These calculated values have been blurred a little, so none is exact

{"formula": "2H-tungsten(IV) sulfide", "sg": "P6_3/mmc", "case": "N on the S site next to Ta on the W site (N_S–Ta_W)", "xc": "approximate HSE06", "binding energy (positive if they attract) (Fermi level at mid-gap) [eV]": -0.42}
{"formula": "Ge", "sg": "Fd-3m", "case": "vanadium migration by the interstitial mechanism, diamond-cubic, charge +1, unpaired electrons: 4", "xc": "approximate HSE06", "migration barrier (in all three dimensions) [eV]": 1.13}
{"formula": "corundum (aluminum(III) oxide)", "case": "La on the Al site next to a H interstitial (La_Al–H_i)", "xc": "approximate HSE06", "binding energy (positive if they attract) (between neutral defects) [eV]": -0.09}
{"formula": "diamond cubic Si", "sg": "Fd-3m", "case": "Ga on Si's site next to interstitial Fe", "xc": "approximate HSE06", "binding energy (positive if they attract) (Fermi level at the conduction band's bottom) [eV]": -0.11}
{"formula": "m-hafnium(IV) oxide", "case": "N on the O site next to a Cu interstitial (N_O–Cu_i)", "xc": "approximate HSE06", "remark": "the host may rearrange around N_O–Cu_i(+6); N_O–Cu_i(+6) may not be converged; N_O–Cu_i(+5) may not be converged", "transition level above valence band (+6/+5) [eV]": 0.46}
{"formula": "SiC", "sg": "F-43m", "case": "Sn migration by the vacancy mechanism, 3C, on Si's site, paired with a vacancy of Si, charge -1, unpaired electrons: 1", "xc": "approximate r2SCAN", "remark": "The final single points moved r2SCAN's barrier by -0.13 eV, so it depends on the k-points, or on which electronic state a run finds; At the lowest form or the saddle a carrier is only weakly bound, and spreads over much of the supercell", "migration barrier (in all three dimensions) [eV]": 4.35}
{"formula": "monoclinic zirconium(IV) oxide", "sg": "P2_1/c", "case": "Mg on the Zr site next to Mg on the Zr site (Mg_Zr–Mg_Zr)", "xc": "approximate HSE06", "remark": "the host may rearrange around Mg_Zr–Mg_Zr(-1)", "binding energy (positive if they attract) (Mg_Zr(-1) + Mg_Zr(0) → Mg_Zr–Mg_Zr(-1)) [eV]": 1.07}
{"formula": "ZnO (zinc monoxide)", "case": "diffusion of interstitial He, neutral charge state", "xc": "approximate HSE06", "migration barrier (along [0 0 1]) [eV]": 1.44}
{"formula": "wurtzite GaN", "sg": "P63mc", "case": "As on N's site next to Mn on Ga's site", "xc": "approximate HSE06", "binding energy (positive if they attract) (As_N(0) + Mn_Ga(-1) → As_N–Mn_Ga(-1)) [eV]": 0.06}
{"formula": "quartz (silicon(IV) oxide)", "sg": "P3_221", "case": "Zr on the Si site next to Zr on the Si site (Zr_Si–Zr_Si)", "xc": "approximate HSE06", "transition level above valence band (+1/0) [eV]": 0.5}
{"formula": "AlN (aluminium nitride)", "case": "Si on the Al site next to Y on the Al site (Si_Al–Y_Al)", "xc": "approximate HSE06", "binding energy (positive if they attract) (Si_Al(-1) + Y_Al(0) → Si_Al–Y_Al(-1)) [eV]": 0.73}
{"formula": "beta-Si3N4", "sg": "P63/m", "case": "Hf on Si's site next to a vacancy of Si", "xc": "approximate HSE06", "remark": "Hf_Si–v_Si(0) can rearrange into a lower defect; the host may rearrange around Hf_Si–v_Si(0); Hf_Si–v_Si can rearrange into a lower defect; v_Si can rearrange into a lower defect", "binding energy (positive if they attract) (between neutral defects) [eV]": 2.01}
{"formula": "rutile tin(IV) oxide", "sg": "P4_2/mnm", "case": "Al on the Sn site next to Al on the Sn site (Al_Sn–Al_Sn)", "xc": "approximate HSE06", "binding energy (positive if they attract) (Al_Sn(0) + Al_Sn(0) → Al_Sn–Al_Sn(0)) [eV]": 0.17}
{"formula": "rutile germanium(IV) oxide", "sg": "P4_2/mnm", "case": "Si on the Ge site next to a Ge monovacancy (Si_Ge–V_Ge)", "xc": "approximate HSE06", "remark": "Si_Ge–v_Ge can rearrange into a lower defect; v_Ge can rearrange into a lower defect", "binding energy (positive if they attract) (Fermi level at mid-gap) [eV]": 0.36}
{"formula": "GaAs (gallium monoarsenide)", "case": "N on the As site next to a H interstitial (N_As–H_i)", "xc": "approximate HSE06", "binding energy (positive if they attract) (between neutral defects) [eV]": 1.47}
{"formula": "beta-gallium sesquioxide", "sg": "C2/m", "case": "Cl on the O site next to N on the O site (Cl_O–N_O)", "xc": "approximate HSE06", "binding energy (positive if they attract) (between neutral defects) [eV]": 2.67}
{"formula": "A-type lanthanum sesquioxide", "case": "Ge on the La site next to Si on the La site (Ge_La–Si_La)", "xc": "approximate HSE06", "transition level above valence band (0/-2) [eV]": 4.66}
{"formula": "ordered Hf0.5Zr0.5O2", "sg": "Pc", "case": "Sr on the Hf site next to Sr on the Hf site (Sr_Hf–Sr_Hf), ordered alloy phase", "xc": "approximate HSE06", "remark": "Sr_Hf–Sr_Hf(-4) can rearrange into a lower defect", "transition level above valence band (-2/-4) [eV]": 1.98}
{"formula": "c-diindium trioxide", "case": "Hf on the In site next to a H interstitial (Hf_In–H_i)", "xc": "approximate HSE06", "binding energy (positive if they attract) (Fermi level at the conduction band's bottom) [eV]": -0.16}
{"formula": "InGaAs2", "sg": "P-4m2", "case": "Fe migration by the interstitial mechanism, ordered zinc-blende, charge +2, unpaired electrons: 4", "xc": "approximate r2SCAN", "remark": "The search reached its limit of time before it had tried every likely hop, so a lower path is likelier than usual", "migration barrier (within the (0 0 1) plane) [eV]": 0.18}
{"formula": "diamond (carbon)", "case": "Al on a lattice site next to Si on a lattice site (Al_C–Si_C)", "xc": "approximate HSE06", "transition level above valence band (0/-1) [eV]": 3.46}
{"formula": "rutile (titanium(IV) oxide)", "case": "Mg on the Ti site next to Mg on the Ti site (Mg_Ti–Mg_Ti)", "xc": "approximate HSE06", "remark": "sensitive to the host's soft mode; the host may rearrange around Mg_Ti–Mg_Ti(0); Mg_Ti–Mg_Ti(-4) may not be converged", "transition level above valence band (0/-4) [eV]": 0.75}
{"formula": "wurtzite beryllium monoxide", "sg": "P6_3mc", "case": "Be monovacancy next to a H interstitial (V_Be–H_i)", "xc": "approximate HSE06", "binding energy (positive if they attract) (v_Be(-1) + H_i(+1) → v_Be–H_i(0)) [eV]": 3.13}
{"formula": "zinc-blende GaP", "sg": "F-43m", "case": "O on P's site next to O on P's site", "xc": "approximate HSE06", "remark": "the host may rearrange around O_P–O_P(0)", "binding energy (positive if they attract) (O_P(0) + O_P(0) → O_P–O_P(0)) [eV]": 1.38}
{"formula": "cubic scandium sesquioxide", "sg": "Ia-3", "case": "Mg on the Sc site next to Mg on the Sc site (Mg_Sc–Mg_Sc)", "xc": "approximate HSE06", "binding energy (positive if they attract) (Mg_Sc(-1) + Mg_Sc(-1) → Mg_Sc–Mg_Sc(-2)) [eV]": -0.62}
{"formula": "α-tin(II) oxide", "case": "tin divacancy (V_Sn–V_Sn)", "xc": "approximate HSE06", "remark": "the host may rearrange around v_Sn–v_Sn(-2)", "binding energy (positive if they attract) (v_Sn(-2) + v_Sn(-2) + 2 h⁺ → v_Sn–v_Sn(-2)) [eV]": 0.12}
{"formula": "rhombohedral perovskite lanthanum aluminium oxide", "case": "Hf on the Al site next to an O monovacancy (Hf_Al–V_O)", "xc": "approximate HSE06", "binding energy (positive if they attract) (Hf_Al(+1) + v_O(+1) → Hf_Al–v_O(+2)) [eV]": -0.74}
{"formula": "zinc-blende boron nitride", "case": "diffusion of interstitial Ag, 1+ charge state", "xc": "approximate HSE06", "migration barrier (in all three dimensions) [eV]": 2.15}
{"formula": "Rh (elemental rhodium)", "case": "vacancy-assisted diffusion of substitutional Co on Rh sites", "xc": "approximate r2SCAN", "migration barrier (in all three dimensions) [eV]": 1.27}
{"formula": "ZrSiO4", "sg": "I41/amd", "case": "Ar migration by the interstitial mechanism, zircon-type, charge 0", "xc": "approximate r2SCAN", "remark": "In r2SCAN a form with the displaced host atom further from the guest, or the host further rearranged, lies up to 0.2 eV below the lowest compact form", "migration barrier (along [0 0 1]) [eV]": 0.04}
{"formula": "tetragonal strontium titanium trioxide", "case": "La on the Sr site next to Na on the Sr site (La_Sr–Na_Sr)", "xc": "approximate HSE06", "remark": "sensitive to the host's soft mode; the perfect host can distort, which the reference lacks", "binding energy (positive if they attract) (La_Sr(+1) + Na_Sr(-1) → La_Sr–Na_Sr(0)) [eV]": -0.15}
{"formula": "sinoite (disilicon dinitride oxide)", "case": "O-on-N antisite defect next to a Si monovacancy (O_N–V_Si)", "xc": "approximate HSE06", "remark": "O_N–v_Si can rearrange into a lower defect", "transition level above valence band (+1/0) [eV]": 1}